Estimated by a model fitted to DFT

ML-estimated r2SCAN+rVV10 predicts that Ba2SnO4(001)/ZnTe(100) has a work of separation of 0.92 J/m².
ML-estimated r2SCAN+rVV10 gives Ti5Te4(110)/NaHoS2(10-14) (remark: this method failed a lab check: work of separation) a work of separation of 0.49 J/m².
ML-estimated r2SCAN+rVV10 predicts that Fm-3m La(110) on Pnma Nb2C(100) has a work of separation of 3.12 J/m².
ML-estimated r2SCAN+rVV10 predicts that Co2FeAl(100)/TaO2(110) has a work of separation of 2.21 J/m².
ML-estimated r2SCAN+rVV10 gives Tm(0001)/HfTe2(0001) a work of separation of 1.82 J/m².
ML-estimated r2SCAN+rVV10 predicts that I4/mcm Fe2B(211) on Fm-3m ThN(100) has a work of separation of 2.89 J/m².
ML-estimated r2SCAN+rVV10 predicts that TiH2(101)/CuAu3(110) has a work of separation of 1.99 J/m².
ML-estimated r2SCAN+rVV10 gives Ni3Sn4(001)/BaSnO3(110) (remark: this method failed a lab check: work of separation) a work of separation of 1.25 J/m².
ML-estimated r2SCAN+rVV10 gives ZnO(11−20) covered by CuZn(110) (remark: this method failed a lab check: a work of adhesion's change between two substrates) a work of separation of 1.26 J/m².
ML-estimated r2SCAN+rVV10 predicts that V3Ge(110)/Co2B(101) has a work of separation of 5.73 J/m².
ML-estimated r2SCAN+rVV10 predicts that BaF2(110)/K2S3(010) has a work of separation of 0.46 J/m².
ML-estimated r2SCAN+rVV10 predicts that Cu3Au(111) on TiC(001) (rock salt structure) (remark: this method has passed no lab check, and failed one on pairs that react) has a work of separation of 2.14 J/m².